# ML estimates for real and hypothetical materials (not calculations)

ML-r²SCAN with HSE06's shift predicts that amorphous La34.1Nb4.2O61.7 (remark: a learned potential made the glass; this method failed a lab check) has an estimated Tauc gap of 4.65 eV.
ML-HSE gives Nd2ZnO4 (C2/m) an ε∞ of 3.76.